Approximate values from a learned model for real and hypothetical materials (not calculations):

ML-r2SCAN+rVV10 with HSE06 band edges predicts that the YZn(110)/cubic CdS(110) interface (remark: this method failed a lab check) has an n-type SBH of -0.1 eV. ML-r2SCAN+rVV10 with HSE06 band edges gives the Mo₂N(001)/InN(101̄0) interface (remark: this method failed a lab check) an n-type SBH of -0.7 eV. ML-r2SCAN+rVV10 with HSE06 band edges predicts that the LaSb(100)/SnO(001) interface, coincidence cell 2 (remark: this method failed a lab check) has an n-type SBH of -0.1 eV. ML-r2SCAN+rVV10 with HSE06 band edges predicts that P6322 Ni3N(10-11) on I41/a SrAu2O4(112) (remark: this method failed a lab check) has an n-type SBH of 1.4 eV. ML-r2SCAN+rVV10 with HSE06 band edges gives the Sn(100)/SiGe(110) interface (remark: this method failed a lab check) an n-type SBH of 0.9 eV. ML-r2SCAN+rVV10 with HSE06 band edges predicts that the WN(0001)/K₂PdCl₄(001) interface (remark: this method failed a lab check) has an n-type SBH of 2.2 eV. ML-r2SCAN+rVV10 with HSE06 band edges gives the TaO₂(100)/In₅Cl₉(101̄1) interface (remark: this method failed a lab check) an n-type SBH of 0.6 eV. ML-r2SCAN+rVV10 with HSE06 band edges gives the RuO₂(100)/TiO₂(100) [P4₂/mnm] interface (remark: this method failed a lab check) an n-type SBH of 1.4 eV. ML-r2SCAN+rVV10 with HSE06 band edges predicts that the ZrNi₃(0001)/MgS(100) interface (remark: this method failed a lab check) has an n-type SBH of 0.8 eV. ML-r2SCAN+rVV10 with HSE06 band edges predicts that the Cs(110)/SnSe₂(0001) interface (remark: this method failed a lab check) has an n-type SBH of 0.1 eV. ML-r2SCAN+rVV10 with HSE06 band edges gives Cmcm TiSi2(021) on P-43m Cu3VS4(100) (remark: this method failed a lab check) an n-type SBH of 0.9 eV. ML-r2SCAN+rVV10 with HSE06 band edges gives Fm-3m LaSb(100) on P63/mmc LiO(10-10) (remark: this method failed a lab check) an n-type SBH of 2.1 eV. ML-r2SCAN+rVV10 with HSE06 band edges gives the Zr₂Ni(110)/Au₂O₃(110) interface (remark: this method failed a lab check) an n-type SBH of 1.1 eV. ML-r2SCAN+rVV10 with HSE06 band edges predicts that the Co₂Si(100)/Y₃GaO₆(110) interface (remark: this method failed a lab check) has an n-type SBH of 1.9 eV. ML-r2SCAN+rVV10 with HSE06 band edges predicts that the Ni₃B(011)/Ag₂ZnSnS₄(001) interface (remark: this method failed a lab check) has an n-type SBH of 0.3 eV. ML-r2SCAN+rVV10 with HSE06 band edges gives P6/mmm HfB2(10-11) on I4/mmm Sr2ZnN2(001) (remark: this method failed a lab check) an n-type SBH of 0.9 eV. ML-r2SCAN+rVV10 with HSE06 band edges gives Pa-3 CoS2(100) on Pmc21 AlGaN2(010) [wurtzite (10-10)], fit 4 (remark: this method failed a lab check) an n-type SBH of 2.3 eV. ML-r2SCAN+rVV10 with HSE06 band edges gives the Nb₂Se₃(101̄)/NaAlF₄(010) interface (remark: this method failed a lab check) an n-type SBH of 4.1 eV. ML-r2SCAN+rVV10 with HSE06 band edges gives the RhTe(101̄0)/Ca₂SnO₄(010) interface, coincidence cell 4 (remark: this method failed a lab check) an n-type SBH of 1.4 eV. ML-r2SCAN+rVV10 with HSE06 band edges gives the Os(0001)/rhombohedral InSe(0001) interface, coincidence cell 2 (remark: this method failed a lab check) an n-type SBH of 0.1 eV. ML-r2SCAN+rVV10 with HSE06 band edges predicts that R-3m Bi4Se3(0001) on F-43m SiGe(110) (remark: this method failed a lab check) has an n-type SBH of 0.8 eV. ML-r2SCAN+rVV10 with HSE06 band edges predicts that the TaNi₂(110)/Bi₂Te₃(0001) interface (remark: this method failed a lab check) has an n-type SBH of -0.7 eV. ML-r2SCAN+rVV10 with HSE06 band edges gives the ScPt(110)/Ag₂ZnSnS₄(103) interface (remark: this method failed a lab check) an n-type SBH of 0.2 eV. ML-r2SCAN+rVV10 with HSE06 band edges gives the Ru₅Si₃(100)/Ag₂BaGeS₄(100) interface (remark: this method failed a lab check) an n-type SBH of 1.2 eV.